Estimated by a model fitted to DFT

Formula	Functional	Remark	Result
film of P-31m InSiTe3 (0001) on R-3m KErS2 (0001)	ML-estimated r²SCAN+rVV10	-	ideal work of separation (W_sep) 0.3 J/m2
film of P2/c MgWO4 (110) on F-43m ZnTe (110)	ML-estimated r²SCAN+rVV10	-	ideal work of separation (W_sep) 0.23 J/m2
Na (110)/B-terminated MgB2 (0001) interface	ML-estimated r²SCAN+rVV10	this method has passed no lab check, and failed one on pairs that react	separation work 2.22 J/m2
film of Fm-3m Cs2SnCl6 (100) on Fd-3m C (100)	ML-estimated r²SCAN+rVV10	-	ideal work of separation (W_sep) 0.17 J/m2
film of P-4m2 Si3Ge (110) [diamond structure (100)] on Pca21 Bi2MoO6 (100)	ML-estimated r²SCAN+rVV10	-	ideal work of separation (W_sep) 1.9 J/m2
film of P63/mmc Tl (0001) on Pm-3m CoGa (111)	ML-estimated r²SCAN+rVV10	-	ideal work of separation (W_sep) 2.09 J/m2
Pm-3n W(111) on Pbam Y4C5(100)	ML-estimated r²SCAN+rVV10	-	ideal work of separation (W_sep) 2.88 J/m2
film of F-43m CuBr (100) on Cmcm InVO4 (011)	ML-estimated r²SCAN+rVV10	-	ideal work of separation (W_sep) 0.9 J/m2
film of I4/mcm CuAl2 (110) on Pm-3m ScAl3 (100)	ML-estimated r²SCAN+rVV10	-	ideal work of separation (W_sep) 2.34 J/m2
P63/mmc Os(10-10) on R-3m SrSn2As2(0001)	ML-estimated r²SCAN+rVV10	-	ideal work of separation (W_sep) 1.98 J/m2
film of Pm-3m TbMg (100) on I-4 Cu2ZnSnSe4 (100)	ML-estimated r²SCAN+rVV10	this method failed a lab check: work of separation	ideal work of separation (W_sep) 3.17 J/m2
Pd(001) on WSi-ended W5Si3(110) (W5Si3 structure)	ML-estimated r²SCAN+rVV10	this method has passed no lab check, and failed one on pairs that react	separation work 4.78 J/m2
P6/mmm CoSn(10-10) on Pnma Ni3B(010)	ML-estimated r²SCAN+rVV10	-	ideal work of separation (W_sep) 4.4 J/m2
Zr (0001)/N-terminated Ti3AlN (001) interface	ML-estimated r²SCAN+rVV10	this method has passed no lab check, and failed one on pairs that react	separation work 3.61 J/m2
film of Fd-3m LaNi2 (111) on P6/mmm TiB2 (0001)	ML-estimated r²SCAN+rVV10	-	ideal work of separation (W_sep) 4.47 J/m2
film of Pm-3m Sc3InN (100) on Fm-3m Be2C (111)	ML-estimated r²SCAN+rVV10	this method failed a lab check: work of separation	ideal work of separation (W_sep) 1.47 J/m2
film of Pm-3m Cu3Au (100) on Fm-3m SnTe (111)	ML-estimated r²SCAN+rVV10	this method failed a lab check: work of separation	ideal work of separation (W_sep) 1.38 J/m2
film of F-43m ZnTe (110) on P-4m2 AlInAs2 (112) [zincblende (110)]	ML-estimated r²SCAN+rVV10	-	ideal work of separation (W_sep) 1.24 J/m2
film of Pm-3m LaMg (110) on P-3m1 Er2O2Se (0001)	ML-estimated r²SCAN+rVV10	this method failed a lab check: work of separation	ideal work of separation (W_sep) 1.54 J/m2
film of P63/mmc AuSn (10-11) on Pnnm Zr2Se (010)	ML-estimated r²SCAN+rVV10	-	ideal work of separation (W_sep) 2.42 J/m2
P4/mmm FePd(101) on R-3m PtTe(0001)	ML-estimated r²SCAN+rVV10	-	ideal work of separation (W_sep) 1.63 J/m2
film of Pm-3m Ni3Ge (100) on Fm-3m ZrC (100)	ML-estimated r²SCAN+rVV10	-	ideal work of separation (W_sep) 3.67 J/m2
I41md NbAs(103) on P-6m2 MoP(0001)	ML-estimated r²SCAN+rVV10	-	ideal work of separation (W_sep) 3.85 J/m2
Pm-3n Mo3Si(111) on P63/mmc Tm(0001)	ML-estimated r²SCAN+rVV10	-	ideal work of separation (W_sep) 3.87 J/m2
film of Fm-3m BaSe (100) on Cmcm Al2TiO5 (010)	ML-estimated r²SCAN+rVV10	-	ideal work of separation (W_sep) 0.61 J/m2
R-3 Mo3Te4(10-11) on Cmcm ScSi(001)	ML-estimated r²SCAN+rVV10	-	ideal work of separation (W_sep) 1.19 J/m2
film of Cmcm Fe3Al2Si4 (010) on Pm-3n Nb3Pt (110)	ML-estimated r²SCAN+rVV10	-	ideal work of separation (W_sep) 4.26 J/m2
film of Cmcm Fe3Al2Si4 (021) on Fm-3m ErAs (100)	ML-estimated r²SCAN+rVV10	-	ideal work of separation (W_sep) 1.78 J/m2
TiN(001) on TiAl-ended Ti3AlC(001) (antiperovskite structure)	ML-estimated r²SCAN+rVV10	this method has passed no lab check, and failed one on pairs that react	separation work 1.75 J/m2
film of Cmc21 Cs2Se3 (010) on P-3m1 Nd2O2Se (01-11)	ML-estimated r²SCAN+rVV10	-	ideal work of separation (W_sep) 0.38 J/m2
film of Pm-3m ErMg (100) on P-1 HfZrO4 (101) [baddeleyite (-101)]	ML-estimated r²SCAN+rVV10	this method failed a lab check: work of separation	ideal work of separation (W_sep) 2.33 J/m2
film of P-62m CaAgAs (10-10) on I4/mcm KInTe2 (100)	ML-estimated r²SCAN+rVV10	-	ideal work of separation (W_sep) 0.85 J/m2